At the ML-r2SCAN level, NiB4 (Immm) shows a visible light transmittance of a 10 nm film of 37.9 %.
At the ML-r2SCAN level, HfBa6Si4S3 (P21) shows a visible light transmittance of a 10 nm film of 47.6 %.